Neural-network predictions (not calculations):

[ML-r2SCAN+rVV10] Y3In3ZrSe8 in R-3m: formation energy from the elements = -1.51 eV per atom